We used a machine-learned model to estimate what the named method would give for every value below; these are not calculations or measurements. Some random noise has been added.

Modelling a vacancy decorated with three Bi and one C on adjacent substitutional sites in diamond cubic Si (Fd-3m) with ML-estimated hybrid DFT (HSE06), one finds that the total complex binding energy (summed formation energies of the neutral constituents minus that of the neutral cluster) is about 6.09 eV.
As for Si(Ge)-N(Ge) in Ge, the Eb (positive means attraction) for neutral pair from neutral constituents with ML-estimated hybrid DFT (HSE06) comes out at 0.4 eV.
At the ML-estimated hybrid DFT (HSE06) level, the Eb for neutral defects (> 0 is attractive) for the B_Ge–S_i center in zinc-blende Si0.5Ge0.5 (an ordered alloy) is 1.0 eV.
[ML-estimated hybrid DFT (HSE06)] The binding energy (neutral defects, positive = bound) for chromium in an interstitial position complexed with palladium in an interstitial position (Cr_i–Pd_i) in α-Ge is 0.99 eV.
The ML-estimated hybrid DFT (HSE06) number for the binding energy (positive if they attract) (between neutral defects) of the Ti_i–Co_Ge center in Ge is 2.5 eV.
We consider the complex formed when an extra Ru atom between lattice sites joins the vacancy-centred As3V cluster in diamond cubic Si (Fd-3m), for which the ML-estimated hybrid DFT (HSE06) attachment energy (one extra neutral interstitial joining a neutral cluster, positive if bound) is 2.2 eV.
The pair binding energy for neutral pair from neutral constituents (energy cost of separating the pair) for the Ag–Au complex (Ag(i)–Au(Si)) in diamond cubic elemental silicon (#227), according to ML-estimated hybrid DFT (HSE06), is 1.5 eV.
Entry for interstitial Zr trapped by a vacancy decorated with one Sb on adjacent substitutional sites in Ge: ML-estimated hybrid DFT (HSE06) attachment energy (one extra neutral interstitial joining a neutral cluster, positive if bound) = 2.8 eV.
For a single Li interstitial attached to the Te4V cluster in silicon (remark: all defects neutral), we find the ML-estimated hybrid DFT (HSE06) interstitial-to-cluster binding energy to be 0.3 eV.
Within the ML-estimated hybrid DFT (HSE06) approximation, the pair binding energy (neutral defects, energy released on pairing) for the Ag–Ta complex (Ag_Ge–Ta_Si) in zinc-blende Si0.5Ge0.5 (ordered alloy) takes the value 1.6 eV.
What does ML-estimated hybrid DFT (HSE06) give for the pairing energy for neutral pair from neutral constituents (positive means attraction) of magnesium on the germanium site paired with zirconium on the germanium site (Mg_Ge–Zr_Ge) in zinc blende Si0.5Ge0.5 (ordered alloy phase)? 1.59 eV.
[ML-estimated hybrid DFT (HSE06)] The interstitial-to-cluster binding energy for the GeV complex in Si with the Cl_i defect attached (remark: all defects neutral) is 3.9 eV.
We consider the complex formed when an extra Al atom between lattice sites joins the dopant-decorated vacancy S4V in silicon, for which the ML-estimated hybrid DFT (HSE06) attachment energy (one extra neutral interstitial joining a neutral cluster, positive if bound) is about 1.2 eV.
For the E<sub>bind</sub> (neutral pair from neutral constituents, positive = bound) for B on Ge's site next to interstitial Sc in zinc-blende SiGe (F-43m, an ordered alloy), the ML-estimated hybrid DFT (HSE06) value is 1.6 eV.
Going by ML-estimated hybrid DFT (HSE06), the binding energy (positive if they attract) (between neutral defects) for a substitutional germanium atom paired with a substitutional bromine atom (Ge_{Si}–Br_{Si}) in Si should be 0.04 eV.
Note that the ML-estimated hybrid DFT (HSE06) binding energy (positive if they attract) (between neutral defects) for S on Ge's site next to interstitial N in zinc-blende SiGe (F-43m, an ordered alloy) is 1.74 eV.
The ML-estimated hybrid DFT (HSE06) data give the E$_{bind}$ (positive = bound) for neutral defects for an iron atom occupying a germanium lattice site next to hydrogen in an interstitial position (Fe$_\text{Ge}$–H$_\text{i}$) in zincblende SiGe (F$\bar{4}$3m, ordered alloy phase) as about 2.4 eV.
